## chalcopyrite AgGaTe2 (103)/cubic ZrB12 (111) stack, lattice match 3
ML-r2SCAN+rVV10 results
remark: this method failed a lab check
work of separation: 1.73 J m-2

## CsCl-type TmTl (110)/1T-PtTe2 (0001) stack
ML-r2SCAN+rVV10 results
remark: this method failed a lab check
work of separation: 1.25 J m-2

## P42/mnm V8N(210) on R3m MoS2(0001)
ML-r2SCAN+rVV10 results
remark: this method failed a lab check
work of separation: 2.28 J m-2

## L12 NbRh3 (110)/trigonal CaMg2As2 (0001) stack
ML-r2SCAN+rVV10 results
remark: this method failed a lab check
work of separation: 2.69 J m-2

## trigonal CaMg2Bi2 (0001)/fcc Cu (111) stack, lattice match 3
ML-r2SCAN+rVV10 results
remark: this method failed a lab check
work of separation: 1.60 J m-2

## rhombohedral B13C2 (0001)/tetragonal CuGaSe2 (110) stack
ML-r2SCAN+rVV10 results
remark: this method failed a lab check
work of separation: 1.97 J m-2

## Fd-3m ScNi2(111) on Fm-3m MgO(100)
ML-r2SCAN+rVV10 results
remark: this method failed a lab check
work of separation: 1.21 J m-2

## B2 HoMg (110)/fcc Cu (111) stack
ML-r2SCAN+rVV10 results
remark: this method failed a lab check
work of separation: 2.93 J m-2

## tetragonal Hf3Si2 (100)/rhombohedral ZnPtF6 (01-12) stack
ML-r2SCAN+rVV10 results
remark: this method failed a lab check
work of separation: 5.37 J m-2

## tetragonal Ba2SnO4 (001)/β-Ag2MoO4 (110) stack, lattice match 2
ML-r2SCAN+rVV10 results
remark: this method failed a lab check
work of separation: 0.78 J m-2

## cubic MgTe2 (100)/corundum-type Mg4Nb2O9 (0001) stack
ML-r2SCAN+rVV10 results
remark: this method failed a lab check
work of separation: 0.46 J m-2

## α-MoB (001)/orthorhombic YCuS2 (100) stack
ML-r2SCAN+rVV10 results
remark: this method failed a lab check
work of separation: 1.22 J m-2